Neural-network predictions:

Calculations on silver copper indium selenide (Ag2CuInSe4) (space group I-42m, #121) with ML-r2SCAN meta-GGA yield a λ_dip (reflectance) of 595 nm.
Calculations on Sr2CaGd3Si6Ni3 (space group P42/m, #84) with ML-r2SCAN meta-GGA yield a λ_dip (reflectance) of 516 nm.
Calculations on intermetallic CoCrRh6 (space group P4/mmm, #123) with ML-r2SCAN meta-GGA yield a λ_dip (reflectance) of 449 nm.
With ML-r2SCAN meta-GGA, we obtain for intermetallic La4Ni3Ga (space group Pmm2, #25) a λ_dip (reflectance) of 510 nm.
Calculations on LuMgZnAgIr (space group I4mm) with ML-r2SCAN meta-GGA yield a λ_dip (reflectance) of 440 nm.
With ML-r2SCAN meta-GGA, we obtain for intermetallic Na3La24In4Pd16 (space group Immm, #71) a λ_dip (reflectance) of 431 nm.
Calculations on MgScAgIn (space group P4mm) with ML-r2SCAN meta-GGA yield a λ_dip (reflectance) of 520 nm.
Calculations on Ta2Rh9Au (space group P4/mmm) with ML-r2SCAN meta-GGA yield a λ_dip (reflectance) of 511 nm.
Calculations on calcium gold zinc phosphide (Ca3Au2Zn2P4) (space group P-3m1, #164) with ML-r2SCAN meta-GGA yield a λ_dip (reflectance) of 579 nm.
With ML-r2SCAN meta-GGA, we obtain for Pt2SnBi (space group P-6m2) a λ_dip (reflectance) of 487 nm.
Calculations on intermetallic Ru2Co3Sn2 (space group Pnma, #62) with ML-r2SCAN meta-GGA yield a λ_dip (reflectance) of 468 nm.
Calculations on Cu3SeTe (space group Ama2, #40) with ML-r2SCAN meta-GGA yield a λ_dip (reflectance) of 661 nm.